Values estimated by a neural network for known or invented materials (not calculations)

Calculations on Rh3Pd13Sb16 (space group P2/m, no. 10) with ML-DFT-r2SCAN yield a predicted energy gap of 0.00 eV.

Calculations on Ca3MgCuS6 (space group R3m, no. 160) with ML-r2SCAN+rVV10 yield a predicted energy gap of 0.00 eV.

With ML-DFT-r2SCAN, we obtain for MgAg3P2RhO9 (space group P21, no. 4) a predicted energy gap of 1.51 eV.

With ML-r2SCAN+rVV10, we obtain for Mg3BeSb18I6 (space group P21/m, no. 11) a predicted energy gap of 0.77 eV.

Calculations on V4IrPt2 (space group I4122, no. 98) with ML-DFT-r2SCAN yield a predicted energy gap of 0.00 eV.

Calculations on V9Mg8Fe2 (space group R3, no. 146) with ML-DFT-r2SCAN yield a predicted energy gap of 0.00 eV.

With ML-r2SCAN+rVV10, we obtain for Sr3La4Se8 (space group P312, no. 149) a predicted energy gap of 0.00 eV.

Calculations on Ba2PuScRuO2 (space group Pmm2, no. 25) with ML-DFT-r2SCAN yield a predicted energy gap of 0.00 eV.